Estimates for ideal, clean interfaces

| Compound | Functional | Remark | W_sep [J/m^2] |
|---|---|---|---|
| B₆As (011̄2) with a LaYO₃ (110) overlayer | ML-predicted r2SCAN+rVV10 | - | 1.71 |
| Sr₂NBr (0001) with a Ta₂C (101̄0) overlayer | ML-predicted r2SCAN+rVV10 | this method failed a lab check: work of separation | 0.96 |
| NdS (100) with a LaCd (111) overlayer | ML-predicted r2SCAN+rVV10 | - | 1.12 |
| MgO₂H₂ (0001) with a TiSe₂ (0001) overlayer | ML-predicted r2SCAN+rVV10 | this method failed a lab check: work of separation | 0.3 |
| C2/m AlNbO4(110) on Fm-3m Li2Se(111) | ML-predicted r2SCAN+rVV10 | - | 0.81 |
| KO (110) with a Hf (101̄0) overlayer | ML-predicted r2SCAN+rVV10 | this method failed a lab check: work of separation | 4.62 |
| PdS (110) with an YBO₃ (100) overlayer | ML-predicted r2SCAN+rVV10 | - | 0.75 |
| Hf (101̄0) with an AlB₂ (101̄2) overlayer | ML-predicted r2SCAN+rVV10 | - | 4.26 |
| Ag (111) with a V₂C (010) overlayer | ML-predicted r2SCAN+rVV10 | - | 2.54 |
| ZnWO₄ (010) with a TaNi₃ (100) overlayer | ML-predicted r2SCAN+rVV10 | this method failed a lab check: work of separation | 1.92 |
| KHoS₂ (101̄4) with a tetragonal PbTiO₃ (100) overlayer | ML-predicted r2SCAN+rVV10 | - | 1.62 |
| ScAlO₃ (110) with a MgTiO₃ (0001) overlayer | ML-predicted r2SCAN+rVV10 | - | 2.21 |